Neural-network predictions for known or invented materials (not calculations).

When a film of LaPb3(110) on HfN(100) is calculated with ML-r²SCAN+rVV10 (remark: this method failed a lab check), the interfacial work of separation is 1.40 J/m2. When a film of Nb3Se4(10-10) on Ru(10-10) is calculated with ML-r²SCAN+rVV10 (remark: this method failed a lab check), the interfacial work of separation is 2.48 J/m2. We ran ML-r²SCAN+rVV10 on a film of monoclinic Al2O3(100) on YVO4(100) (remark: this method failed a lab check) and found that its interfacial work of separation is 0.86 J/m2. When a film of Cu2HgGeS4(110) on LiF(100) is calculated with ML-r²SCAN+rVV10 (remark: this method failed a lab check), the interfacial work of separation is 0.20 J/m2. When a film of Li2O(111) on hexagonal MoS2(0001) is calculated with ML-r²SCAN+rVV10 (remark: this method failed a lab check), the interfacial work of separation is 0.36 J/m2. When a film of CdO(100) on K2PdCl4(201) is calculated with ML-r²SCAN+rVV10 (remark: this method failed a lab check), the interfacial work of separation is 0.34 J/m2. When a film of NaTlO2(10-14) on MgF2(110) is calculated with ML-r²SCAN+rVV10 (remark: this method failed a lab check), the interfacial work of separation is 0.71 J/m2. When F-43m VFeSb(110) on I-42d CuAlS2(110) is calculated with ML-r²SCAN+rVV10 (remark: this method failed a lab check), the interfacial work of separation is 1.63 J/m2. When a film of Bi2Ru2O7(111) on Au(110), coincidence cell 3 is calculated with ML-r²SCAN+rVV10 (remark: this method failed a lab check), the interfacial work of separation is 1.45 J/m2. We ran ML-r²SCAN+rVV10 on a film of ZnGa2O4(111) on rhombohedral LaAlO3(01-12) (remark: this method failed a lab check) and found that its interfacial work of separation is 2.99 J/m2. When Fd-3m LaPt2(110) on P3121 Se(10-10) is calculated with ML-r²SCAN+rVV10 (remark: this method failed a lab check), the interfacial work of separation is 2.69 J/m2. When a film of SiO2(001) [P4_12_12] on tetragonal BaTiO3(110) is calculated with ML-r²SCAN+rVV10 (remark: this method failed a lab check), the interfacial work of separation is 2.58 J/m2. We ran ML-r²SCAN+rVV10 on a film of Sc2C(0001) on CuGaO2(01-12) (remark: this method failed a lab check) and found that its interfacial work of separation is 3.13 J/m2. We ran ML-r²SCAN+rVV10 on a film of BaMoO3(111) on Rb2P3(111) (remark: this method failed a lab check) and found that its interfacial work of separation is 1.28 J/m2. We ran ML-r²SCAN+rVV10 on a film of SiC2N4(110) on NbGe2(10-10) (remark: this method failed a lab check) and found that its interfacial work of separation is 0.93 J/m2. We ran ML-r²SCAN+rVV10 on a film of Ca(100) on WC(10-10) (remark: this method failed a lab check) and found that its interfacial work of separation is 2.60 J/m2. We ran ML-r²SCAN+rVV10 on a film of Li2PdO2(001) on Y2O3(110) (remark: this method failed a lab check) and found that its interfacial work of separation is 1.40 J/m2. When a film of SrSi6N8(010) on AgCu2PS4(010) is calculated with ML-r²SCAN+rVV10 (remark: this method failed a lab check), the interfacial work of separation is 0.92 J/m2. We ran ML-r²SCAN+rVV10 on a film of ErMg(110) on Y3Al5O12(110) (remark: this method failed a lab check) and found that its interfacial work of separation is 2.46 J/m2. We ran ML-r²SCAN+rVV10 on a film of NbAs2(001) on MoSe2(0001) (remark: this method failed a lab check) and found that its interfacial work of separation is 1.01 J/m2. We ran ML-r²SCAN+rVV10 on P42/m La2Pd2O5(100) on Fm-3m MgO(100) (remark: this method failed a lab check) and found that its interfacial work of separation is 0.84 J/m2. We ran ML-r²SCAN+rVV10 on a film of BeTe(110) on Hf3Si2(100), coincidence cell 2 (remark: this method failed a lab check) and found that its interfacial work of separation is 1.75 J/m2. We ran ML-r²SCAN+rVV10 on a film of TlInS2(10-12) on Mo(110) (remark: this method failed a lab check) and found that its interfacial work of separation is 2.54 J/m2. When a film of YAg(110) on Co2FeAl(111) is calculated with ML-r²SCAN+rVV10 (remark: this method failed a lab check), the interfacial work of separation is 3.34 J/m2. We ran ML-r²SCAN+rVV10 on P42/nmc ZrO2(100) on Ibam SiS2(010) (remark: this method failed a lab check) and found that its interfacial work of separation is 0.37 J/m2. When P4/mmm NbRu(101) on Pnma YCuS2(001) is calculated with ML-r²SCAN+rVV10 (remark: this method failed a lab check), the interfacial work of separation is 1.89 J/m2. We ran ML-r²SCAN+rVV10 on a film of Ta2C(01-11) on VFeSb(110) (remark: this method failed a lab check) and found that its interfacial work of separation is 3.41 J/m2. We ran ML-r²SCAN+rVV10 on Fm-3m TaC(100) on Pnma NiGe(101) (remark: this method failed a lab check) and found that its interfacial work of separation is 2.27 J/m2. We ran ML-r²SCAN+rVV10 on a film of TbAs(100) on LaAsTe(101) (remark: this method failed a lab check) and found that its interfacial work of separation is 0.69 J/m2. When a film of BeF2(10-11) on orthorhombic SrZrO3(010) is calculated with ML-r²SCAN+rVV10 (remark: this method failed a lab check), the interfacial work of separation is 1.46 J/m2. When a film of SnSe2(0001) on BiGaO3(001) is calculated with ML-r²SCAN+rVV10 (remark: this method failed a lab check), the interfacial work of separation is 0.30 J/m2. When a film of TiGa3(101) on BaBiO3(10-1) is calculated with ML-r²SCAN+rVV10 (remark: this method failed a lab check), the interfacial work of separation is 3.09 J/m2.